Surrogate-model predictions

crystal; method; remark; work of separation W_sep [J/m2]
R32 Ni3S2 (10-11) on a P31c Si3N4 (10-10) substrate; estimated r2SCAN+rVV10; this method failed a lab check: work of separation; 1.33
Pm-3m TmMg (100) on a F-43m HoNiSb (110) substrate; estimated r2SCAN+rVV10; this method failed a lab check: work of separation; 2.38
P6/mmm HfB2(0001) on Cmcm BaPdS2(110); estimated r2SCAN+rVV10; this method failed a lab check: work of separation; 3.2
I4/mmm In (101) on a Fm-3m PbS (111) substrate; estimated r2SCAN+rVV10; this method failed a lab check: work of separation; 0.62
P63/mmc Re (10-11) on an I41/amd BaCu2O2 (100) substrate; estimated r2SCAN+rVV10; this method failed a lab check: work of separation; 2.11
P-6m2 ZrTe (10-11) on a P-3m1 Nd2O2Se (0001) substrate; estimated r2SCAN+rVV10; this method failed a lab check: work of separation; 1.5
Fd-3m Ge (100) on a P4/nmm AgLaOS (001) substrate; estimated r2SCAN+rVV10; -; 2
MgF2 (100)–Au (001) interface; estimated r2SCAN+rVV10; this method failed a lab check: a work of adhesion's change between two substrates; 0.36
Pmc21 ScAlN2 (010) [wurtzite (10-10)] on a Pnma LaInO3 (001) substrate; estimated r2SCAN+rVV10; -; 2.05
Fd-3m MgIn2S4(100) on F-43m CuBr(100); estimated r2SCAN+rVV10; -; 1.18
P-3m1 PdTe2 (0001) on a Pm-3m LaMg (110) substrate; estimated r2SCAN+rVV10; -; 2.07
P4/nmm BiOBr (001) on a R-3m CaCN2 (01-12) substrate; estimated r2SCAN+rVV10; -; 0.28
P63/m Ti3Se4 (10-10) on an I4/mmm TiAl3 (101) substrate; estimated r2SCAN+rVV10; -; 1.81
Fm-3m CaF2 (111) on a P3221 CaIr2P2 (0001) substrate; estimated r2SCAN+rVV10; -; 0.57
Pmc21 AlGaN2(100) [wurtzite (11-20)] on I4/mmm Na2HgO2(001); estimated r2SCAN+rVV10; -; 0.73
Pm-3m ScAl3 (100) on an I41/amd ZrSiO4 (110) substrate; estimated r2SCAN+rVV10; this method failed a lab check: work of separation; 1.3
Fm-3m Co2FeAl (110) on a Pm-3m Pd3Sn (110) substrate; estimated r2SCAN+rVV10; -; 3.75
I4/mmm NbGa3 (101) on a Fd-3m LaRh2 (100) substrate; estimated r2SCAN+rVV10; -; 3.32
Fm-3m Pd (100) on a Fm-3m YSb (100) substrate; estimated r2SCAN+rVV10; -; 2.91
Fm-3m PbTe (110) on a P213 RuSi (100) substrate; estimated r2SCAN+rVV10; -; 1.32
Fm-3m Al(111) on Pm-3m TaIr3(111); estimated r2SCAN+rVV10; -; 4.93
Pm-3n W (111) on a Fm-3m Co (110) substrate; estimated r2SCAN+rVV10; -; 5.47
P63/mcm Zr5Ge3 (10-10) on a Fm-3m Pd (100) substrate; estimated r2SCAN+rVV10; -; 4.96
P6/mmm ThNi2 (0001) on a C2/m Ga2O3 (100) substrate; estimated r2SCAN+rVV10; this method failed a lab check: work of separation; 1.87
Pm-3n Nb3Te (111) on a Fd-3m LaMg2 (111) substrate; estimated r2SCAN+rVV10; -; 2.3
P-3m1 SiTe2 (10-10) on a R-3m RbLaO2 (0001) substrate; estimated r2SCAN+rVV10; this method failed a lab check: work of separation; 0.51
Ni(111) on Zr-ended Zr2SnC(0001) (211 MAX structure); estimated r2SCAN+rVV10; this method has passed no lab check, and failed one on pairs that react; 4.82
Fm-3m Cu(100) on P63/mmc Ti(0001); estimated r2SCAN+rVV10; -; 4.25
P63mc GaN(10-10) on Pnma Sr2Si(001); estimated r2SCAN+rVV10; -; 1.5
Im-3m K (111) on a P63/mmc MoSe2 (0001) substrate; estimated r2SCAN+rVV10; this method failed a lab check: work of separation; 0.62
Im-3m W (111) on a Pnma NiGe (101) substrate; estimated r2SCAN+rVV10; -; 3.98
R-3m PdCoO2(0001) on Fm-3m Al(100); estimated r2SCAN+rVV10; -; 5.6